Output of a DFT surrogate for materials that may not exist.

[ML-r2SCAN meta-GGA] Ca3Sc2Ti3O12 in Ia-3d: predicted slope of Eg versus the natural logarithm of volume = -1.09 eV
[ML-r2SCAN meta-GGA] Gd(SO3)F in P-1: magnetization M = 0.001 μ_B/atom
[ML-r2SCAN meta-GGA] PrMgAl2Au4 in P4/mmm: S-wave velocity VS = 1.70 km/s
[ML-r2SCAN meta-GGA] Ca2Mg12Ga5 in R-3m: Debye temperature θD = 357 K
[ML-r²SCAN+rVV10] B20H24CuN2O4 in P-1: linear pressure coefficient of Eg = -22 meV/GPa
[ML-r2SCAN meta-GGA] MoNiGe in P6122: density of states at the Fermi energy = 0.64 per eV per atom
[ML-r2SCAN meta-GGA] Sr2AsTiO6 in Fm-3m: reflectance at a wavelength of 650 nm = 7.9 %
[ML-r2SCAN meta-GGA] Cu3S2O8(OH)2 in I41/acd: vib. free energy (298 K) = 89 meV/atom
[ML-r²SCAN+U] SrCaFeZrO6 in Cm: resistivity–mean free path product along the worst axis = 86 ×10⁻¹⁶ Ω m²
[ML-r2SCAN meta-GGA] Mg2FePd3 in P4/mmm: Im ε_inter at ħω = 3 eV = 9.3
[ML-r²SCAN+rVV10 with HSE06 band edges] hexagonal cadmium sulfide (11-20)/RbLaS2 (10-11) interface: conduction band offset Ec(CdS) − Ec(RbLaS2) = -1.07 eV
[ML-r2SCAN meta-GGA] SrPd2Ge2 in Immm: volume = 20.3 Å3/atom
[ML-r2SCAN meta-GGA] YAlAs in Pnma: T_lum (film thickness 10 nm) = 29.9 %
[ML-r²SCAN+rVV10] InAs2S6 in R3: vib. free energy (200 K) = 13.1 meV/atom
[ML-r2SCAN meta-GGA] LaScMn2Si2C in Cm: θCW = -682 K
[ML-r2SCAN meta-GGA] TiNiCuZn in F-43m: Fermi-level DOS including spin-orbit effects = 0.77 per eV per atom